# Machine-learning estimates

With ML-r²SCAN, we obtain for AgGa4Sc5 [P4/mmm] a bulk modulus K of 85 GPa.
Calculations on amorphous germanium-tellurium-selenium (4 at.% Ge, 49 at.% Te and 47 at.% Se) with ML-r2SCAN+rVV10 (remark: a learned potential made the glass) yield a tensile modulus of 16.6 GPa.
Calculations on Ir(111)/ML WSSe (S side down) with ML-r2SCAN+rVV10 yield a work of separation without relaxation of 1.19 J m⁻².
With ML-r²SCAN, we obtain for BaBr2F2Pb [P4mm] a predicted energy band gap of 3.94 eV.
Calculations on Nd2Tb4O8(O2) [C2/m] with ML-r2SCAN+D4 (remark: 4f levels left out) yield a predicted energy band gap of 4.17 eV.
Calculations on BaCNb3O18P3 [R3m] with ML-HSE06 yield a predicted energy band gap of 4.02 eV.
Calculations on a C8MoZr7(100) slab [Fm-3m] with ML-r2SCAN+rVV10 yield a surface energy γ of 1.79 J m⁻².
Calculations on KO8P2Ta [C2/m] with ML-r²SCAN (remark: without LO-TO splitting) yield a highest phonon wavenumber at q = 0 (without LO–TO splitting) of 1286 1/cm.